Machine-learning estimates, not calculations

Formula & Space group & System & Functional & Remark & Result \\
\hline
AlN & P63mc & Re on interstitial sites carrying total charge 0, wurtzite & surrogate HSE06 & - & migration energy 1.49 eV \\
α-Al2O3 & - & Fe_Al-Se_O pair & surrogate HSE06 & - & complex binding energy for total charge -1 0.51 eV \\
beta-Si3N4 & - & complex of a Ca_Si substitution and I at a N site & surrogate HSE06 & shallow levels aren't counted & E(+1/0) − E_VBM 1.17 eV \\
tetragonal SrTiO3 & I4/mcm & Ni-on-Sr substitution in the first coordination shell of a single In atom replacing Sr & surrogate HSE06 & - & energy lowering upon pairing, In_Sr(+1) + Ni_Sr(0) → In_Sr–Ni_Sr(+1) 0.05 eV \\
ceria (CeO2) & Fm-3m & Se_O-Y_Ce pair & ML-HSE06 & - & energy lowering upon pairing, Se_O(+6) + Y_Ce(-1) → Se_O–Y_Ce(+5) 1.42 eV \\
zinc-blende GaAs & - & nearest-neighbor pair of phosphorus substituting for arsenic and oxygen replacing an arsenic atom & ML-estimated HSE06 & shallow levels aren't counted & +1/-1 thermodynamic level below the CBM 0.46 eV \\
zinc-blende ZnSe & - & 1NN complex of P on the Se sublattice with As at a site normally held by Zn & ML-estimated HSE06 & - & neutral-state association energy 2.48 eV \\
rhombohedral LaAlO3 & - & interstitial H as a nearest neighbour of Zr at a site normally held by Al & ML-HSE06 & shallow levels aren't counted & location of ε(+2/0) above the valence band edge 3.9 eV \\